# Values estimated by a neural network for known or invented materials (not simulated directly)

amorphous Si28S72
functional: ML-hybrid DFT (HSE06)
remark: a learned potential made the glass
predicted gap without tail states: 3.84 eV

amorphous Si71Mg21Y8 oxynitride with 39% N
functional: ML-DFT (r2SCAN)
remark: a learned potential made the glass
predicted gap with tail states: 3.45 eV

non-crystalline GaSiSe (atomic ratio Ga:Si:Se = 9:20:71)
functional: ML-hybrid DFT (HSE06)
remark: a learned potential made the glass
predicted gap without tail states: 2.48 eV

non-crystalline GaAsSbSe (atomic ratio Ga:As:Sb:Se = 17:5:25:53)
functional: ML-r²SCAN+D3
remark: a learned potential made the glass
predicted gap without tail states: 1.53 eV